Machine-learning estimates (not first-principles results).

We ran ML-r2SCAN on orthorhombic Pt₆PdZn₅ (Immm) and found that its lowest plasmon is 19.1 eV. When tetragonal PtPdMgSr₃O₈ (I4mm) is calculated with ML-r2SCAN, the transverse sound speed is 3.21 km/s. When orthorhombic GaInAgZr (Cmce) is calculated with ML-r2SCAN, the mean sound speed is 2.71 km/s. We ran ML-r2SCAN shifted to the HSE06 gap on tetragonal CuH₂ (P4₂/mnm) and found that its refractive index at 589 nm (across c) is 3.06. We ran ML-r2SCAN on tetragonal TlAcSe₂O₆ (P4̄n2) and found that its largest shear thickness coupling k2 is 2.4 %. When BaRa2Sr2CaSe2O12 (F-43m) is calculated with ML-r2SCAN, the estimated least direct gap slope with log volume is -7.67 eV. When CuZn(TeO3)2 (P21/c) is calculated with ML-r2SCAN, the distance to the next valence band of its spin is 0.003 eV. When monoclinic CoSr₂SeO₆ (P2₁/c) (absolute temperature 300 K) is calculated with ML-r2SCAN+U, the median speed (heat carriers) is 2.84 km/s.